{"formula": "TiN(001)/β-NaFeO2-type MgSiN2(010) stack", "xc": "ML-r2SCAN+rVV10 with HSE06 band edges", "electron barrier [eV]": 2.52}
{"formula": "YMnSbO6", "sg": "P312, No. 149", "xc": "ML-r2SCAN, quasi-harmonic to first order", "mean linear thermal expansion at 300 K by r2SCAN [10⁻⁶/K]": 4.6}